Approximate values from a learned model for known or invented materials (not first-principles results).

ML-r2SCAN+rVV10 shifted to the HSE06 gap run on FrNaHgSe2 (I-4m2) finished: estimated E_onset − E_g = 0.061 eV
ML-r2SCAN shifted to the HSE06 gap run on rhombohedral AlNaCs2H6 (#166) finished: estimated E_onset − E_g = 0.924 eV
ML-r2SCAN+rVV10 shifted to the HSE06 gap run on monoclinic SiSb3Mg (#9) finished: estimated E_onset − E_g = 0.274 eV
ML-r2SCAN shifted to the HSE06 gap run on orthorhombic CeCuCaSeS2 (#63) finished: estimated E_onset − E_g = 0.295 eV
ML-r2SCAN shifted to the HSE06 gap with spin–orbit coupling run on NaH2SI (Pmma) finished: estimated E_onset − E_g = 0.105 eV
ML-r2SCAN shifted to the HSE06 gap run on tetragonal EuCs2P4O12 (#82) finished: estimated E_onset − E_g = 1.314 eV
ML-r2SCAN+rVV10 shifted to the HSE06 gap run on trigonal BaI2 (barium iodide) (#164) finished: estimated E_onset − E_g = 0.417 eV
ML-r2SCAN shifted to the HSE06 gap run on rhombohedral NbSrNO6 (#146) finished: estimated E_onset − E_g = 0.192 eV
ML-r2SCAN+rVV10 shifted to the HSE06 gap run on monoclinic C4H7N3O2 (#14) finished: estimated E_onset − E_g = 0.077 eV
ML-r2SCAN+rVV10 shifted to the HSE06 gap run on CsTlCa2Br6 (R3) finished: estimated E_onset − E_g = 0.063 eV
ML-r2SCAN+rVV10 shifted to the HSE06 gap run on triclinic Sn5Ge5O12 (#1) finished: estimated E_onset − E_g = 0.274 eV
ML-r2SCAN shifted to the HSE06 gap run on orthorhombic PbNa2F4 (#55) finished: estimated E_onset − E_g = 0.426 eV
ML-r2SCAN shifted to the HSE06 gap run on tetragonal Tl2RbIF8 (#119) finished: estimated E_onset − E_g = 0.120 eV
ML-r2SCAN+rVV10 shifted to the HSE06 gap run on triclinic C14H19NO4S (#2) finished: estimated E_onset − E_g = 0.043 eV
ML-r2SCAN+rVV10 shifted to the HSE06 gap run on Li2BAsS4 (P1) finished: estimated E_onset − E_g = 0.209 eV
ML-r2SCAN+U shifted to the HSE06 gap run on cubic Pb2NiWO6 (lead nickel tungstate) (#225) finished: estimated E_onset − E_g = 0.161 eV
ML-r2SCAN shifted to the HSE06 gap run on KSi (P-43n) finished: estimated E_onset − E_g = 0.056 eV
ML-r2SCAN+rVV10 shifted to the HSE06 gap run on tetragonal Hf2MgRb2Se6 (#76) finished: estimated E_onset − E_g = 0.340 eV
ML-r2SCAN shifted to the HSE06 gap run on KIrO4 (I41/a) finished: estimated E_onset − E_g = 0.039 eV
ML-r2SCAN shifted to the HSE06 gap run on BaCaSc2F10 (I4/mmm) finished: estimated E_onset − E_g = 0.119 eV
ML-r2SCAN+rVV10 shifted to the HSE06 gap run on tetragonal Au2SrSe2 (#141) finished: estimated E_onset − E_g = 0.095 eV
ML-r2SCAN shifted to the HSE06 gap run on Li2Ca2NpS6 (C2/m) finished: estimated E_onset − E_g = 0.248 eV
ML-r2SCAN+rVV10 shifted to the HSE06 gap run on monoclinic SiSb3As (#9) finished: estimated E_onset − E_g = 0.351 eV
ML-r2SCAN+rVV10 shifted to the HSE06 gap run on orthorhombic HfMgBa2S5 (#36) finished: estimated E_onset − E_g = 0.465 eV
ML-r2SCAN shifted to the HSE06 gap run on Sr6Sb2Te3O6 (P4/ncc) finished: estimated E_onset − E_g = 0.104 eV
ML-r2SCAN shifted to the HSE06 gap run on orthorhombic CuSr2Li7P4 (#44) finished: estimated E_onset − E_g = 0.498 eV
ML-r2SCAN shifted to the HSE06 gap run on Al2(LaO3)(OH) (Pbca) finished: estimated E_onset − E_g = 0.200 eV
ML-r2SCAN shifted to the HSE06 gap run on SrAg2PoO6 (P21/c) finished: estimated E_onset − E_g = 0.112 eV
ML-r2SCAN+rVV10 shifted to the HSE06 gap run on monoclinic PCl (#12) finished: estimated E_onset − E_g = 0.143 eV
ML-r2SCAN+U shifted to the HSE06 gap run on tetragonal CdBaF4 (#140) finished: estimated E_onset − E_g = 0.615 eV
ML-r2SCAN shifted to the HSE06 gap run on CsTl2Ga3O6 (Pm) finished: estimated E_onset − E_g = 0.165 eV
ML-r2SCAN shifted to the HSE06 gap run on tetragonal Mg2LiRbO3 (#136) finished: estimated E_onset − E_g = 0.136 eV